Compound	Functional	Remark	Shift in threshold voltage [V]
amorphous SiO2/HfO2 interface modified by an oxide layer of 75 at.% Tc and 25 at.% Eu on a cation basis	ML-r2SCAN	a learned potential made the glass; this method failed a lab check; the HfO2 is largely crystalline	-0.282
amorphous SiO2/HfO2 interface modified by an oxide layer of 75 at.% Sr and 25 at.% Be on a cation basis	ML-r2SCAN	a learned potential made the glass; this method failed a lab check; the HfO2 is largely crystalline	-0.956